Surrogate-model predictions

1. P42/mnm RuO2(100) on R-3c LaCuO3(10-14): estimated r2SCAN+rVV10 work of separation 2.45 J/m²
2. cubic Ir(111) deposited on orthorhombic BiTi8O7(010): estimated r2SCAN+rVV10 work of separation 3.54 J/m²
3. hexagonal Co(0001) deposited on tetragonal YSi2(001): estimated r2SCAN+rVV10 work of separation 3.29 J/m²
4. tetragonal Mo2B(211) deposited on cubic IrP3(100): estimated r2SCAN+rVV10 (remark: this method failed a lab check: work of separation) work of separation 3.4 J/m²
5. A15 Nb3Au(110) deposited on kesterite Cu2ZnSnS4(100): estimated r2SCAN+rVV10 (remark: this method failed a lab check: work of separation) work of separation 2.91 J/m²
6. tetragonal WB(001) deposited on orthorhombic Mo2C(111): estimated r2SCAN+rVV10 work of separation 4.08 J/m²
7. Ce(111) deposited on Nb2O5(100): estimated r2SCAN+rVV10 (remark: this method failed a lab check: a work of adhesion's change between two substrates) work of separation 2.74 J/m²
8. fcc Pb(100) deposited on cubic BP(110): estimated r2SCAN+rVV10 (remark: this method failed a lab check: work of separation) work of separation 0.97 J/m²
9. Au(001) deposited on La2O3(0001): estimated r2SCAN+rVV10 (remark: this method failed a lab check: a work of adhesion's change between two substrates) work of separation 0.87 J/m²
10. cubic LaRh2(111) deposited on hexagonal GaN(0001)B: estimated r2SCAN+rVV10 (remark: this method failed a lab check: work of separation) work of separation 3.6 J/m²
11. Al(111) deposited on Bi2O3(−101): estimated r2SCAN+rVV10 (remark: this method failed a lab check: a work of adhesion's change between two substrates) work of separation 1.15 J/m²
12. cubic Xe(111) deposited on trigonal Ge2Sb2Te5(0001): estimated r2SCAN+rVV10 work of separation 0.2 J/m²